| Compound | Method | Remark | W_sep [J m-2] |
|---|---|---|---|
| VRh3 (100) with a MgF2 (100) overlayer | ML-r²SCAN+rVV10 | this method failed a lab check | 1.22 |
| AlGa3N4 (010) [wurtzite (11-20)] with a t-ZrO2 (100) overlayer | ML-r²SCAN+rVV10 | this method failed a lab check | 1.71 |
| NiBr2 (0001) with a Sr3P2O8 (0001) overlayer | ML-r²SCAN+rVV10 | this method failed a lab check | 0.30 |
| Pnma NiSi(111) on Fm-3m Au(100) | ML-r²SCAN+rVV10 | this method failed a lab check | 2.84 |
| Ta (100) with a ZnGa2O4 (111) overlayer | ML-r²SCAN+rVV10 | this method failed a lab check | 3.73 |
| BiAlO3 (11-20) with a Hf3Ge (110) overlayer | ML-r²SCAN+rVV10 | this method failed a lab check | 4.28 |
| SrCl2 (111) with a ZrGe (001) overlayer | ML-r²SCAN+rVV10 | this method failed a lab check | 0.58 |
| Pm-3m TmMg(111) on Fm-3m LiF(100) | ML-r²SCAN+rVV10 | this method failed a lab check | 0.45 |
| P42/mnm CrO2(110) on Fm-3m YSb(100) | ML-r²SCAN+rVV10 | this method failed a lab check | 2.15 |
| SrS2 (001) with a GaSb (110) overlayer | ML-r²SCAN+rVV10 | this method failed a lab check | 1.22 |
| TeO2 (101) with a HgCdTe2 (100) [zincblende (110)] overlayer | ML-r²SCAN+rVV10 | this method failed a lab check | 0.30 |
| PtSn (10-10) with a Zr5Te4 (110) overlayer | ML-r²SCAN+rVV10 | this method failed a lab check | 1.18 |
| Ca2Ta2O7 (100) with a Nb5Si3 (100) overlayer | ML-r²SCAN+rVV10 | this method failed a lab check | 2.10 |
| SiO2 (001) (I-42d) with a CaCl2 (010) overlayer | ML-r²SCAN+rVV10 | this method failed a lab check | 1.60 |
| P4132 Nb3Al2C(110) on I-42d CuInSe2(101) | ML-r²SCAN+rVV10 | this method failed a lab check | 2.12 |
| hexagonal CdSe (11-20) with a Ni (100) overlayer | ML-r²SCAN+rVV10 | this method failed a lab check | 1.91 |